Throughout this document, values are a machine-learned model's estimates of what the named functional would produce, not calculations or measurements. Some random noise has been added.

Applied to Al(111) in contact with TiSi-ended Ti5Si3(0001) (Mn5Si3 structure) across an interface containing an amount of Si equivalent to 0.43 ML (remark: not checked against measurements), estimated r²SCAN gives the relaxed work of adhesion as about 1.8 J/m².
For the amorphous HfO1.22N0.52/SiGe(001) heterointerface hosting Sb at a site normally held by Si (remark: an idealized interface; a learned potential made the glass), the best-site segregation energy (interface minus semiconductor interior) at the estimated r²SCAN level of theory is -0.5 eV.
Evaluating the neutral binding energy (referenced to the two isolated neutral defects, positive if pairing is favoured) for WS2 monolayer with N on the S sublattice sitting right next to a vacant S site with estimated HSE gives 1.5 eV.
Within the estimated r²SCAN+rVV10 approximation, the relaxed separation energy per unit area for the Ag(001)/TiN(110) (rock salt structure) interface with a sheet density of 1.1e15 H atoms per cm² (remark: this method has passed no lab check, and failed one on pairs that react) takes the value 1.2 J/m².
